Surrogate-model predictions

Within ML-estimated r²SCAN+rVV10, cubic CaO(100) covered by anti-Ruddlesden–Popper Ca4Bi2O(001) is found to have a work of separation of 0.72 J m-2.

orthorhombic BaBr2(100) covered by hexagonal YCu5(10-10) was studied in ML-estimated r²SCAN+rVV10 (remark: this method failed a lab check: work of separation), where its work of separation equals 0.58 J m-2.

orthorhombic Ba2PdF6(100) covered by pyrite-type RuTe2(100) was studied in ML-estimated r²SCAN+rVV10, where its work of separation equals 0.81 J m-2.

Within ML-estimated r²SCAN+rVV10, tetragonal LaOCl(001) covered by cubic MgAl2O4(100) is found to have a work of separation of 1.34 J m-2.

I-42d AgGaSe2(101) on I-42d AgInS2(101) was studied in ML-estimated r²SCAN+rVV10, where its work of separation equals 0.81 J m-2.

Within ML-estimated r²SCAN+rVV10, orthorhombic Sr2Nb2O7(010) covered by cubic Ge(110) is found to have a work of separation of 0.73 J m-2.

Within ML-estimated r²SCAN+rVV10, orthorhombic Co2Si(100) covered by cubic TmMg(110) is found to have a work of separation of 4.12 J m-2.

a Be(0001)/TiO2(110) (brookite structure) stack was studied in ML-estimated r²SCAN+rVV10 (remark: this method failed a lab check: a work of adhesion's change between two substrates), where its work of separation equals 0.89 J m-2.

Within ML-estimated r²SCAN+rVV10, R-3m Sb(0001) on Cmcm HfGe2(010) is found to have a work of separation of 1.13 J m-2.

Within ML-estimated r²SCAN+rVV10, fluorite CaF2(111) covered by monazite NdPO4(010) is found to have a work of separation of 0.68 J m-2.

Within ML-estimated r²SCAN+rVV10, tetragonal Bi2O2Se(112) covered by orthorhombic MgB4(001) is found to have a work of separation of 1.75 J m-2.

trigonal Sm2O2Se(01-11) covered by CsCl-type NdCd(100) was studied in ML-estimated r²SCAN+rVV10 (remark: this method failed a lab check: work of separation), where its work of separation equals 2.08 J m-2.

cubic ZrRu(100) covered by orthorhombic PtSi(011) was studied in ML-estimated r²SCAN+rVV10, where its work of separation equals 4.04 J m-2.

rhombohedral KBrO3(11-20) covered by D0a TaNi3(001) was studied in ML-estimated r²SCAN+rVV10 (remark: this method failed a lab check: work of separation), where its work of separation equals 2.16 J m-2.

bcc W(100) covered by antifluorite Ir2P(110) was studied in ML-estimated r²SCAN+rVV10, where its work of separation equals 5.15 J m-2.

cubic Ca3BiN(110) covered by cubic Na2Se(110) was studied in ML-estimated r²SCAN+rVV10, where its work of separation equals 0.7 J m-2.

Within ML-estimated r²SCAN+rVV10, cubic LiBr(100) covered by hexagonal LaCu2(10-11) (remark: this method failed a lab check: work of separation) is found to have a work of separation of 0.44 J m-2.

Within ML-estimated r²SCAN+rVV10, R-3m PdCoO2(01-12) on I-42d CuGaS2(110) (remark: this method failed a lab check: work of separation) is found to have a work of separation of 0.87 J m-2.

P42/mnm MoO2(101) on Fm-3m PbF2(111) was studied in ML-estimated r²SCAN+rVV10 (remark: this method failed a lab check: work of separation), where its work of separation equals 1.48 J m-2.

Pnnm Pd2B(110) on I-42m Cu2ZnGeSe4(101) was studied in ML-estimated r²SCAN+rVV10 (remark: this method failed a lab check: work of separation), where its work of separation equals 1.43 J m-2.

Cu(001) on CaO(110) (rock salt structure) was studied in ML-estimated r²SCAN+rVV10 (remark: this method failed a lab check: a work of adhesion's change between two substrates), where its work of separation equals 1.64 J m-2.

rhombohedral TlErS2(0001) covered by orthorhombic AuSn4(110) was studied in ML-estimated r²SCAN+rVV10 (remark: this method failed a lab check: work of separation), where its work of separation equals 0.42 J m-2.

Within ML-estimated r²SCAN+rVV10, monoclinic CoGe(110) covered by fcc Cu(111) is found to have a work of separation of 3.1 J m-2.

Within ML-estimated r²SCAN+rVV10, β-Mo2N(001) covered by orthorhombic PdSi(101) is found to have a work of separation of 2.62 J m-2.

Within ML-estimated r²SCAN+rVV10, hexagonal Nb2GaC(0001) covered by δ-NbN(100) is found to have a work of separation of 3.32 J m-2.

Within ML-estimated r²SCAN+rVV10, cubic PtSn2(111) covered by tetragonal Ta2Si(101) is found to have a work of separation of 2.43 J m-2.

cubic BeSe(110) covered by fcc Ni(110) was studied in ML-estimated r²SCAN+rVV10 (remark: this method failed a lab check: work of separation), where its work of separation equals 1.57 J m-2.

cubic PbSe(110) covered by cubic ErNiSb(110) was studied in ML-estimated r²SCAN+rVV10, where its work of separation equals 1.87 J m-2.

rhombohedral B6As(10-11) covered by orthorhombic Ir2Si(010) was studied in ML-estimated r²SCAN+rVV10 (remark: this method failed a lab check: work of separation), where its work of separation equals 3.73 J m-2.

Within ML-estimated r²SCAN+rVV10, orthorhombic MoO3(100) covered by cubic NdSe(100) (remark: this method failed a lab check: work of separation) is found to have a work of separation of 1.69 J m-2.

a TiAl(101)/RuSi(110) (caesium chloride type) stack was studied in ML-estimated r²SCAN+rVV10 (remark: this method has passed no lab check, and failed one on pairs that react), where its work of separation equals 3.67 J m-2.

Within ML-estimated r²SCAN+rVV10, cubic CeO2(110) covered by cubic Ir(100) (remark: this method failed a lab check: work of separation) is found to have a work of separation of 2 J m-2.